# Predictions of a model fitted to DFT for possibly hypothetical materials

Hf5ZrN6 in C2/m, neutral vacancy on the nitrogen sublattice, N-rich by ML-DFT (r2SCAN) -> formation energy E_f 3.39 eV
Mg3Au2In in Pmc21 by ML-DFT (r2SCAN) -> E_form -0.46 eV atom⁻¹